All values below are estimates from a machine-learned model of what the named method would give, not calculations or measurements. Some random noise has been added.

Method: estimated HSE06; property: association energy (energy released on pairing, with all species neutral); structure: a single Fe adatom immediately neighbouring one Ta atom adsorbed on the sheet in monolayer WSe2; value: about 0.8 eV.
Entry for the H-on-O substitution with a single Ti interstitial as its nearest neighbour in bixbyite Sc2O3: estimated HSE06 neutral complex binding energy = 1.20 eV.
Going by estimated HSE06, the complex binding energy (sum of the two neutral formation energies minus that of the neutral pair) for the H-on-N substitution adjacent to the Bi_N substitutional defect in β-Si3N4 should be about 1.65 eV.
With exchange and correlation described by estimated HSE06, the pair binding energy (energy of the isolated neutral defects minus that of the neutral pair) for the Cu_i defect next to an extra Ni atom between lattice sites in monoclinic ZrO2 is about 0.3 eV.
For Ge occupying one Mg site adjacent to an interstitial Pt atom in rock-salt MgO, we find the estimated HSE06 binding energy (drop in energy from two distant neutral defects to one neutral pair) to be about 2.1 eV.
In this work, the neutral-pair binding energy for a pair of adjacent defects in MoS2 (P63/mmc) comprising interstitial Ta and the H-on-S substitution at the estimated HSE06 level is about 1.5 eV.
For a system consisting of the F-on-O substitution paired with Sc at a site normally held by La at nearest-neighbour distance in rhombohedral LaAlO3, the estimated HSE06 neutral binding energy (referenced to the two isolated neutral defects, positive if pairing is favoured) is about 1.2 eV.
Property: binding energy; system: one N atom in place of a host S atom with the Te-on-S substitution as its nearest neighbour in ZnS (F-43m) (remark: all defects neutral); estimated HSE06 value: 0.8 eV.
With exchange and correlation described by estimated HSE06, the complex binding energy (sum of the two neutral formation energies minus that of the neutral pair) for a complex of N at an interstitial site and the Ru interstitial at nearest-neighbour separation in bulk 2H-WSe2 is about 1.8 eV.
For the pairwise binding energy for a single Te atom replacing N adjacent to an extra Au atom between lattice sites in wurtzite GaN (remark: all defects neutral), the estimated HSE06 value is about 1.7 eV.
